# Neural-network predictions (not simulated directly)

the Ca2SiO4(100) (Pnma)/BaTiO3(100) (Amm2) heterointerface was studied in ML-r2SCAN+rVV10 with HSE06 band edges, where its valence band step from BaTiO3 to Ca2SiO4 equals -0.29 eV.